About these data: all values are estimated by a machine-learned model of the named method and are neither calculated nor measured. Some random noise has been added.

In this work, the total binding energy (energy released on assembling the neutral cluster from isolated neutral defects) for a vacant site bordered by two S in substitutional positions in Si at the ML-predicted HSE level is 6.0 eV.
The ML-predicted HSE number for the binding energy of the complex for neutral pair from neutral constituents (energy cost of separating the pair) of a tungsten-for-germanium substitution neighboring an arsenic-for-germanium substitution in zinc blende Si₀.₅Ge₀.₅ (ordered arrangement of the alloy atoms) is 1.5 eV.
Method: ML-predicted HSE; property: complex binding energy for neutral defects (positive = bound); structure: a H–Co defect pair (H$_{Ge}$–Co$_{i}$) in α-Ge; value: about 2.6 eV.
Applied to In on Si's site next to Ni on Ge's site in zinc-blende SiGe (F-43m, an ordered alloy), ML-predicted HSE gives the binding energy of the complex for neutral pair from neutral constituents (energy released on pairing) as 0.6 eV.
The value we adopt for the ML-predicted HSE binding energy (positive if they attract) (between neutral defects) of an arsenic–zirconium defect pair (As$_{Ge}$–Zr$_{i}$) in diamond-cubic germanium (Fd-3m, cubic) is 0.36 eV.
In the case of an interstitial platinum atom trapped by a complex of one vacancy and three Be on adjoining lattice sites in elemental silicon-I, the capture energy (drop in energy on adding one neutral interstitial to the neutral cluster) from ML-predicted HSE is 3.7 eV.
With ML-predicted HSE, the E_b for neutral defects (> 0 is attractive) for barium substituting for silicon neighboring cadmium substituting for germanium in zinc-blende SiGe (an ordered alloy) is about 1.5 eV.
We consider a vacancy with three B and one Se on neighbouring lattice sites in Si, for which the ML-predicted HSE full dissociation energy (cost of separating the cluster into a vacancy and individual dopants, all neutral) is 4.88 eV.
The association energy for neutral defects (positive = bound) that ML-predicted HSE assigns to a Se–Cr defect pair (Se<sub>Ge</sub>–Cr<sub>Ge</sub>) in zinc-blende SiGe (atomically ordered alloy) is 1.8 eV.
Property: binding energy E$_b$ (energy released on pairing) for neutral defects; system: a Fe–Fe defect pair (Fe$_\text{Ge}$–Fe$_\text{Ge}$) in α-germanium; ML-predicted HSE value: 1.51 eV.
Method: ML-predicted HSE; property: pairing energy (energy released on pairing) for neutral pair from neutral constituents; structure: the Sb_Si–Al_Si complex in zinc-blende Si0.5Ge0.5 (an ordered alloy); value: about 1.5 eV.
In the ML-predicted HSE description of the Pt_i–Te_Si pair in Si-I, the binding energy (positive if they attract) (between neutral defects) is 0.6 eV.
